crystal; space group; theory; Young's modulus E [GPa]
AlTaO4; P21/c; ML-DFT-r2SCAN; 329
Al2 Au1; Pnnm, #58; ML-DFT-r2SCAN; 110
Be2 Ca1 Cd2 Sb6; Pnnm, #58; ML-DFT-r2SCAN; 61
ordered Hf0.5Zr0.5B2; Pmmm, #47; ML-DFT-PBEsol; 562
Fr2Sn(NH2)6; P-3; ML-DFT-r2SCAN; 22.3
Be2 La4 P11 Re1 Si5; P2_12_12_1, #19; ML-DFT-r2SCAN; 142
Tb2NF3; Ibam; ML-DFT-r2SCAN; 127
Al1 Cl1 O1; C2/m, #12; ML-r2SCAN+rVV10; 58
TlLa3O6; R-3; ML-DFT-r2SCAN; 106
Ag4(SeO4)Hf; P213; ML-DFT-r2SCAN; 47.1
As1 S2; P2_1, #4; ML-r2SCAN+rVV10; 30.3
ZrSe; P63/mmc; ML-DFT-r2SCAN; 178
SrSn3Te4; Pm; ML-r2SCAN+rVV10; 41.3
In4 Pt2 Sn1; R-3m, #166; ML-DFT-r2SCAN; 64
Ba1 Na2 O6 S1; Cmc2_1, #36; ML-DFT-r2SCAN; 42.0
Al3 Be4 La4 Si1; P-6m2, #187; ML-DFT-r2SCAN; 93
Hf2 Ni1 P1; P2_1/m, #11; ML-DFT-r2SCAN; 260
Hg1 In4 P4 S1; P3, #143; ML-r2SCAN+rVV10; 75
double perovskite Sr2YbNbO6; -; ML-DFT-r2SCAN; 189
As2 Ni3; Ibam, #72; ML-DFT-r2SCAN; 158
C12H10N2NiO4; C2/c, #15; ML-r2SCAN+rVV10; 22.1
K1 Na1 S3; Cm, #8; ML-r2SCAN+rVV10; 28.5
Ga2 O7 Pt2; P2_1/c, #14; ML-r2SCAN+U; 185
Al2 Co1 Ir2 Ti3 Zn1; Amm2, #38; ML-DFT-r2SCAN; 206
La1 N8 Th2 Y1 Zr4; P2_12_12_1, #19; ML-DFT-r2SCAN; 301
Na1 P1 Sr1; F-43m, #216; ML-r2SCAN+rVV10; 53
Ag1 Hf3 In2 Zn3; Cm, #8; ML-DFT-r2SCAN; 155
LiAlSn2; P-3m1; ML-DFT-r2SCAN; 68
CuMn4O8; R-3m; ML-r2SCAN+U; 127
Mn9 Pd3 Sn1 Zr2; I4_1/amd, #141; ML-DFT-r2SCAN; 139
C5 Mo1 Ti4; R-3m, #166; ML-DFT-r2SCAN; 498
Pt5 Sr1 Y5 Zn8; P4/mbm, #127; ML-DFT-r2SCAN; 82